According to ML-r²SCAN+rVV10, Zn (0001)/ML GaS has a unrelaxed work of separation of 0.32 J/m².
According to ML-r²SCAN+rVV10, Rh (100)/ML BiOBr has a unrelaxed work of separation of 0.76 J/m².